Crystal & Functional & Electron barrier [eV] \\
\hline
LaOBr(001)/Hf(0001) interface & ML-r2SCAN+rVV10 with HSE06 band edges & 1.06 \\
Fe(110) on SrHfO3(001) (orthorhombic perovskite structure) & ML-r2SCAN+rVV10 with HSE06 band edges & 1.64 \\
SnO₂(101)/Y(0001) interface & ML-r2SCAN+rVV10 with HSE06 band edges & -0.35 \\
Bi(0001) on InTaO4(−111) (wolframite structure) & ML-r2SCAN+rVV10 with HSE06 band edges & 2.02 \\
PbWO₄(101)/W(110) interface & ML-r2SCAN+rVV10 with HSE06 band edges & 1.60 \\
corundum-type Al₂O₃(01−12)/Rh(111) interface & ML-r2SCAN+rVV10 with HSE06 band edges & 4.49 \\
Ti(0001) on SnO2(110) (rutile structure) & ML-r2SCAN+rVV10 with HSE06 band edges & -0.41 \\
NaCl(001)/Ce(001) interface & ML-r2SCAN+rVV10 with HSE06 band edges & 1.38 \\
Nb(110) on C(001) (diamond structure) & ML-r2SCAN+rVV10 with HSE06 band edges & 4.18 \\
Cr(110) on Ga2O3(010) (β-gallia structure) & ML-r2SCAN+rVV10 with HSE06 band edges & 0.50 \\
Ag(111) on Sr-ended SrSnO3(010) (orthorhombic perovskite structure) & ML-r2SCAN+rVV10 with HSE06 band edges & 1.04 \\
Pb(111) on AlF3(01−12) (rhombohedral trifluoride structure) & ML-r2SCAN+rVV10 with HSE06 band edges & 1.34 \\
LaScO₃(100)/Rh(111) interface & ML-r2SCAN+rVV10 with HSE06 band edges & 2.76 \\
Bi(0001) on CaTiO3(100) (orthorhombic perovskite structure) & ML-r2SCAN+rVV10 with HSE06 band edges & 0.49 \\
corundum-type In₂O₃(01−12)/V(110) interface & ML-r2SCAN+rVV10 with HSE06 band edges & -0.67 \\
MgAl₂O₄(001)/Fe(110) interface & ML-r2SCAN+rVV10 with HSE06 band edges & 3.01 \\
CaWO₄(112)/Ag(111) interface & ML-r2SCAN+rVV10 with HSE06 band edges & 1.36 \\
SnO2-ended BaSnO₃(001)/Rh(001) interface & ML-r2SCAN+rVV10 with HSE06 band edges & 0.33 \\
Mo(110) on ZrO2(−111) (baddeleyite structure) & ML-r2SCAN+rVV10 with HSE06 band edges & 1.38 \\
Zr(0001) on ZrO2(001) (baddeleyite structure) & ML-r2SCAN+rVV10 with HSE06 band edges & 0.85 \\
Hf-ended SrHfO₃(101)/RuAl(110) interface & ML-r2SCAN+rVV10 with HSE06 band edges & 2.67 \\
Pd(111) on NaF(001) (rock salt structure) & ML-r2SCAN+rVV10 with HSE06 band edges & 4.70 \\
In(101) on MgSiN2(100) (β-NaFeO2 structure) & ML-r2SCAN+rVV10 with HSE06 band edges & 3.08 \\
BeO(11−20)/Cu(111) interface & ML-r2SCAN+rVV10 with HSE06 band edges & 5.15 \\
ZnTiO₃(0001)/Ag(111) interface & ML-r2SCAN+rVV10 with HSE06 band edges & 2.24 \\
YTaO₄(010)/Fe(110) interface & ML-r2SCAN+rVV10 with HSE06 band edges & 1.14 \\
NaTaO₃(001)/Ni(001) interface & ML-r2SCAN+rVV10 with HSE06 band edges & 0.38 \\
Al₂SiO₅(101)/Nb(110) interface & ML-r2SCAN+rVV10 with HSE06 band edges & 2.41 \\
La-ended La₂SiO₅(010)/CuAu(101) interface & ML-r2SCAN+rVV10 with HSE06 band edges & 2.86 \\
LiYF₄(101)/Cu₃Au(111) interface & ML-r2SCAN+rVV10 with HSE06 band edges & 4.41 \\
CaMoO₄(112)/Ru(0001) interface & ML-r2SCAN+rVV10 with HSE06 band edges & 0.81 \\
CuAu(101) on MgF2(110) (rutile structure) & ML-r2SCAN+rVV10 with HSE06 band edges & 3.19 \\